crystal; functional; remark; result
BaSe3 (100) (P-42_1m) grown on MnO2 (100) (P4_2/mnm); ML-r2SCAN+rVV10 with HSE06 band edges; -; valence band discontinuity ΔEv (positive if higher in BaSe3) 1.0 eV
NiSi3P4 (100) (I-42m) grown on ZrO2 (010) (Pbca), lattice match 3; ML-r2SCAN+rVV10 with HSE06 band edges; -; valence band discontinuity ΔEv (positive if higher in NiSi3P4) 4.3 eV
AlF3 (0001) (R-3c) grown on ZrOS (110) (P2_13), lattice match 2; ML-r2SCAN+rVV10 with HSE06 band edges; -; valence band discontinuity ΔEv (positive if higher in AlF3) -5.1 eV
Mg2Ge (111) (Fm-3m) grown on Bi2GeTe4 (0001) (R-3m); ML-r2SCAN+rVV10 with HSE06 band edges; -; valence band discontinuity ΔEv (positive if higher in Mg2Ge) 0.9 eV
CdGeAs2 (110) (I-42d) grown on GdInO3 (11-20) (P6_3cm); ML-r2SCAN+rVV10 with HSE06 band edges; 4f levels left out; valence band discontinuity ΔEv (positive if higher in CdGeAs2) 2.6 eV
RuTe2 (100) (Pa-3) grown on Cu2ZnGeS4 (001) (I-42m); ML-r2SCAN+rVV10 with HSE06 band edges; -; valence band discontinuity ΔEv (positive if higher in RuTe2) -0.3 eV
CeO2 (111) (Fm-3m) grown on SiO2 (001) (I-42d); ML-r2SCAN+rVV10 with HSE06 band edges; -; valence band discontinuity ΔEv (positive if higher in CeO2) 1.0 eV
AlInAs2 (100) (P-4m2) [zincblende (110)] grown on CuAlO2 (01-12) (R-3m); ML-r2SCAN+rVV10 with HSE06 band edges; -; valence band discontinuity ΔEv (positive if higher in AlInAs2) 1.2 eV